Estimates from a network trained on simulations for real and hypothetical materials (not simulated directly)

* Sc<sub>7</sub>PMo<sub>12</sub>S<sub>48</sub> (C2/m, No. 12): ML-HSE06 estimated E<sub>g</sub> 1.28 eV